Estimated by a model fitted to DFT

Q: What does ML-estimated r2SCAN+rVV10 give for Ni3B (010) [Pnma] grown on Bi2GeTe4 (0001) [R-3m] (remark: this method failed a lab check: work of separation)?
A: The work of interfacial separation is 1.82 J/m^2.